boron lutetium magnesium silicon oxynitride glass (B0.64Lu0.23Mg0.1Si0.03O0.112N0.902) | ML-r2SCAN with HSE06's shift (remark: a learned potential made the glass; this method failed a lab check) | estimated Tauc gap: 3.96 eV
Al0.34In0.32Zn0.2W0.14Ox glass | ML-r2SCAN with HSE06's shift (remark: a learned potential made the glass; this method failed a lab check) | estimated Tauc gap: 3.77 eV
Se0.52S0.34Ge0.14 glass | ML-r2SCAN with HSE06's shift (remark: a learned potential made the glass; this method failed a lab check) | estimated Tauc gap: 1.90 eV
niobium yttrium aluminum oxynitride glass (Nb0.5Y0.34Al0.16O1.021N0.653) | ML-r2SCAN with HSE06's shift (remark: a learned potential made the glass; this method failed a lab check) | estimated Tauc gap: 3.30 eV